Properties predicted by machine learning for known or invented materials:

[ML-r2SCAN] La3RhZn (space group R3), (10-10) surface: specific surface energy = 0.80 J/m2
[ML-r2SCAN] Pd1 Si24 V11(10-1) surface (space group C2, no. 5): specific surface energy = 1.95 J/m2